Machine-learning estimates, not calculations

theta-Al₂O₃, interstitial hydrogen atom paired with an interstitial manganese atom | ML-HSE06 hybrid DFT (remark: shallow levels aren't counted) | E(3+/2+) - E_VBM 2.02 eV
monoclinic HfO2 in P21/c, P on Hf's site next to Re on Hf's site | ML-HSE06 hybrid DFT | binding energy of the complex (energy released on pairing) for (P_Hf–Re_Hf) (q = +1) from P_Hf (q = +1) + Re_Hf (q = 0) 0.27 eV
cubic In₂O₃, tungsten incorporated on the indium sublattice paired with an interstitial nickel atom | ML-HSE06 hybrid DFT (remark: shallow levels aren't counted) | E(3+/2+) - E_VBM 2.32 eV
4H-SiC in P6₃mc, no. 186, chlorine incorporated on the carbon sublattice paired with an interstitial vanadium atom | ML-predicted HSE06 hybrid DFT (remark: shallow levels aren't counted) | E(+/0) - E_VBM 2.31 eV
cubic InP in F4̄3m, no. 216, tantalum incorporated on the indium sublattice paired with an indium vacancy | ML-predicted HSE06 hybrid DFT | binding energy of the complex (energy released on pairing) for neutral pair from neutral constituents 2.37 eV
beta-Ga₂O₃, lanthanum incorporated on the gallium sublattice paired with molybdenum incorporated on the gallium sublattice | estimated HSE06 hybrid DFT (remark: shallow levels aren't counted) | E(3+/2+) - E_VBM 1.38 eV
diamond cubic Si in Fd3̄m, no. 227, interstitial chlorine atom paired with an interstitial copper atom | ML-predicted HSE06 hybrid DFT | binding energy of the complex (energy released on pairing) for neutral pair from neutral constituents 0.88 eV
orthorhombic YF₃ in Pnma, no. 62, migration of the germanium interstitial, orthorhombic, charge state +4 | ML-estimated r2SCAN meta-GGA | migration barrier 2.05 eV
monoclinic ZrO₂ in P2₁/c, no. 14, migration of the vanadium interstitial, monoclinic, charge state +5 | ML-predicted HSE06 hybrid DFT | migration barrier 1.98 eV
monoclinic ZrHfO₄ in Pc, no. 7, cadmium incorporated on the zirconium sublattice paired with antimony incorporated on the zirconium sublattice, long-range-ordered alloy | estimated HSE06 hybrid DFT | binding energy of the complex (energy released on pairing) for (Cd_Zr–Sb_Zr) (q = 0) from Cd_Zr (q = -1) + Sb_Zr (q = +1) 0.33 eV
wurtzite GaN in P63mc, interstitial N next to interstitial vanadium (V, which isn't a vacancy) | estimated HSE06 hybrid DFT (remark: shallow levels aren't counted) | E(2+/+) - E_VBM 2.13 eV
α-quartz SiO2 in P3221, interstitial F next to interstitial N | surrogate HSE06 hybrid DFT | binding energy of the complex (energy released on pairing) for Fermi level at the valence band maximum 0.92 eV
zincblende CdTe, interstitial fluorine atom paired with an interstitial hydrogen atom | ML-estimated HSE06 hybrid DFT | binding energy of the complex (energy released on pairing) for neutral pair from neutral constituents 2.03 eV
hexagonal BN, magnesium incorporated on the boron sublattice paired with an interstitial carbon atom | ML-HSE06 hybrid DFT | binding energy of the complex (energy released on pairing) for (Mg_B–Cᵢ) (q = +1) from Mg_B (q = 0) + Cᵢ (q = +1) 2.82 eV
Cu2O in Pn-3m, Ru migration by the interstitial mechanism, cuprite, charge +1 | surrogate HSE06 hybrid DFT | migration barrier 0.97 eV
romarchite (SnO), strontium incorporated on the tin sublattice paired with zinc incorporated on the tin sublattice | ML-estimated HSE06 hybrid DFT | binding energy of the complex (energy released on pairing) for (Sr_Sn–Zn_Sn) (q = 0) from Sr_Sn (q = 0) + Zn_Sn (q = 0) 0.16 eV
cubic Y₂O₃ in Ia3̄, no. 206, yttrium-vacancy-assisted migration of yttrium-site cadmium, bixbyite, charge state -4 | ML-predicted r2SCAN meta-GGA | migration barrier 2.33 eV
CoSi2 in Fm-3m, Mo migration by the vacancy mechanism, fluorite-type, on Si's site, paired with a vacancy of Si | estimated r2SCAN meta-GGA | migration barrier 2.14 eV
rhombohedral TaLiO₃ in R3c, no. 161, migration of the hafnium interstitial, rhombohedral, charge state +2 | ML-estimated r2SCAN meta-GGA | migration barrier 1.97 eV
cubic C in Fd3̄m, no. 227, migration of the boron interstitial, diamond-cubic, charge state +3 | ML-predicted r2SCAN meta-GGA | migration barrier 1.37 eV
monoclinic ZnGaInO₄ in P2/m, no. 10, tungsten incorporated on the gallium sublattice paired with yttrium incorporated on the indium sublattice, long-range-ordered alloy | ML-predicted HSE06 hybrid DFT | binding energy of the complex (energy released on pairing) for Fermi level in the middle of the gap 0.09 eV
cubic Sc₂O₃, boron incorporated on the scandium sublattice paired with manganese incorporated on the scandium sublattice | ML-HSE06 hybrid DFT | binding energy of the complex (energy released on pairing) for (B_Sc–Mn_Sc) (q = +2) from B_Sc (q = 0) + Mn_Sc (q = +2) 0.76 eV
cubic AlAs, sodium incorporated on the aluminum sublattice paired with an interstitial manganese atom | surrogate HSE06 hybrid DFT | binding energy of the complex (energy released on pairing) for (Na_Al–Mnᵢ) (q = -1) from Na_Al (q = -2) + Mnᵢ (q = +1) 1.19 eV
hexagonal La₂O₃ in P3̄m1, no. 164, carbon incorporated on the oxygen sublattice paired with iodine incorporated on the oxygen sublattice | surrogate HSE06 hybrid DFT (remark: shallow levels aren't counted) | E_CBM - E(−/3−) 0.34 eV